Estimates, from a fitted model

For each compound: ML-estimated energy gap [eV]; ML-estimated static dielectric constant; ML-estimated average atomic volume [Å³ per atom]; ML-estimated Debye temperature [K]
Al0.79Mn0.21N = 3.39, 11.1, 10.63, 761
Al₂Pt₂O₇ = 2.45, 10.6, 9.74, 561
NaLiTiTeO6 = 3.49, 20.8, 11.06, 528
BaBiO₂H = 1.41, 19.8, 18.80, 203
CaTi₄(VO₄)₆ = 2.36, 20.3, 14.07, 471
SrCdSO = 2.76, 11.8, 20.5, 276
LiB₅PbO₉ = 4.09, 13.1, 10.27, 473
TmCrSe₃ = 0.63, 17.1, 21.5, 256
Sc2HgSe4 = 1.01, 19.5, 24.9, 197
Hg₃PO₄Cl₀.₉₈N₀.₀₂ = 3.13, 12.7, 16.21, 187
Al₅Si(PbS₃)₄ = 2.57, 21.4, 23.5, 225
Cu₀.₉₃Zn₁.₀₇O = 1.88, 11.7, 12.71, 304
SiAsTe₃ = 0.77, 41.4, 29.5, 189
Yb₂Cr₂PtO₇ = 2.01, 17.0, 11.15, 412
Rb₂In₂Si₀.₉₄Ge₀.₀₆Se₆ = 2.42, 9.1, 30.9, 161
Cd0.2Ga0.35Sb0.8Te0.65 = 0.65, 22.6, 31.0, 190